Estimates, from a fitted model

Columns: ML-estimated formation enthalpy [eV per atom]; ML-estimated Debye temperature Θ_D [kelvin]
Li2YPtF9, -2.94 320
Ca₁₂TbAs₆PO₇, -2.24 360
Al₂₁Pd₈, -0.57 450
Hf₂Sb₅, -0.49 250
TlSe2, -0.20 140
NdW, 0.20 170
Sb₄Te₅, -0.12 160
TiB₀.₇₂₀₈C₀.₂₄₀₂, -0.91 860
Dy₃Ga₂, -0.62 230
Mg₀.₄Zn₀.₆WO₄, -2.32 400
ReLi₄PO₄, -2.16 460
NdFe₃F₁₂, -2.99 360
Rb₄CuCl₆, -1.85 160
RbIBr2, -1.12 110
Co₀.₁₅Ru₀.₈₅Se₁.₃₃, -0.44 300
KYO₂ (R3̄m), -3.09 460
Co₀.₉₆Pd₀.₀₄Cl₃, -0.85 230
K4Ga2Au7, -0.34 150
SrAlSiHO₄, -2.91 520
FeMoAu₂ (P4/mmm), 0.12 230
K₂W₃O₁₀, -2.26 300
Mg₂Fe (P6₃/mmc), 0.03 390
ZrAu₂ (P6/mmm), -0.62 230
Ce₂SmAl₂Si₇, -0.56 360
KSrN, -0.34 260
PbI₁.₅Br₀.₅, -0.69 100
Ce₂N₂O (P3̄m1), -2.40 390
SrSb, -1.07 210
CoSeCl, -0.63 230
K₂CuBr₄ (P4/mmm), -1.39 140
SnNCl (R3m), -0.49 270
YGa₁.₉₄Er₀.₀₆, -0.71 330